Surrogate-model predictions

According to estimated r2SCAN, the chlorine–vacancy pair moving on the oxygen sublattice in tetragonal O<sub>2</sub>Zr (singly positive) has a migration barrier of 2.57 eV.
According to estimated HSE06, La on Ga's site next to a vacancy of In in InGaZnO4 in P2/m (an ordered alloy) has an association energy ((La<sub>Ga</sub>–V<sub>In</sub>)′ from La<sub>Ga</sub><sup>×</sup> + V<sub>In</sub>′, isolated defects minus complex) of 0.98 eV.
According to estimated HSE06, the complex formed by a bismuth substitutional and an interstitial chlorine atom (Bi<sub>Ge</sub>–Cl<sub>i</sub>) in Ge (remark: shallow levels aren't counted) has a (+2/+1) double donor level above the valence band of 0.33 eV.
According to ML-predicted r2SCAN, Pd<sub>i</sub> diffusion in bixbyite In<sub>2</sub>O<sub>3</sub> (net charge +4) has a migration barrier of 1.69 eV.
At the ML-HSE06 level, the complex formed by iodine incorporated on the nitrogen sublattice and tin incorporated on the gallium sublattice (IN–SnGa) in GaN shows an association energy ((I<sub>N</sub>–Sn<sub>Ga</sub>)<sup>•</sup> from I<sub>N</sub><sup>×</sup> + Sn<sub>Ga</sub><sup>•</sup>, isolated defects minus complex) of 0.06 eV.
According to surrogate HSE06, the complex formed by aluminum incorporated on the silicon sublattice and palladium incorporated on the silicon sublattice (AlSi–PdSi) in 4H-CSi has an association energy ((Al<sub>Si</sub>–Pd<sub>Si</sub>)<sup>×</sup> from Al<sub>Si</sub>′ + Pd<sub>Si</sub><sup>•</sup>, isolated defects minus complex) of 0.48 eV.
At the ML-predicted HSE06 level, the complex formed by the vacancy and an interstitial cobalt atom (V<sub>C</sub>–Co<sub>i</sub>) in diamond (C) shows an association energy ((V<sub>C</sub>–Co<sub>i</sub>)<sup>•</sup> from V<sub>C</sub><sup>×</sup> + Co<sub>i</sub><sup>•</sup>, isolated defects minus complex) of 3.79 eV.
At the ML-predicted r2SCAN level, the manganese–vacancy pair moving on the gallium sublattice in β-Ga<sub>2</sub>O<sub>3</sub> (singly negative) shows a migration barrier of 2.6 eV.